Estimated by a model fitted to DFT

- TbMg (110) [Pm-3m] on top of GdGaO$_3$ (001) [Pnma]: ML-predicted r²SCAN+rVV10 (remark: this method failed a lab check: work of separation) work of separation per unit area 2.04 J/m^2
- SnNb$_2$O$_6$ (100) [C2/c] on top of Mg$_2$GeO$_4$ (111) [Fd-3m]: ML-predicted r²SCAN+rVV10 work of separation per unit area 1.65 J/m^2
- Ta$_5$N$_6$ (0001) [P6$_3$/mcm] on top of HgI$_2$ (001) [P4$_2$/nmc]: ML-predicted r²SCAN+rVV10 (remark: this method failed a lab check: work of separation) work of separation per unit area 1.95 J/m^2
- Pnnm CrB4(001) on Fm-3m Pt(100): ML-predicted r²SCAN+rVV10 work of separation per unit area 5.03 J/m^2
- ScS (100) [Fm-3m] on top of Fe (100) [Im-3m]: ML-predicted r²SCAN+rVV10 work of separation per unit area 2.03 J/m^2
- GaSe (0001) [P6$_3$/mmc] on top of ZnS (10-10) [P6$_3$mc]: ML-predicted r²SCAN+rVV10 work of separation per unit area 0.26 J/m^2
- K (110) bonded to Mo-terminated Mo$_3$Si (001): ML-predicted r²SCAN+rVV10 (remark: this method has passed no lab check, and failed one on pairs that react) interface separation energy 1.02 J/m^2
- NbIr (110) [P4/mmm] on top of BaB$_2$Se$_6$ (001) [Cmce]: ML-predicted r²SCAN+rVV10 (remark: this method failed a lab check: work of separation) work of separation per unit area 2.23 J/m^2